Estimated by a model fitted to DFT

At the surrogate r2SCAN level, Cu_C–V_C pair in charge state +1 in SiC (3C) shows a diffusion barrier of 4.56 eV.